# Estimates from a network trained on simulations for real and hypothetical materials (not simulated directly)

Ag7 I1 P10 in P-31m, No. 162 by ML-r2SCAN shifted to the HSE06 gap → predicted absorption onset relative to the band gap 0.39 eV
C12H24Ba2Cl2N4NiO18 in P-1, No. 2 by ML-r2SCAN+U+rVV10 shifted to the HSE06 gap → predicted absorption onset relative to the band gap 0.32 eV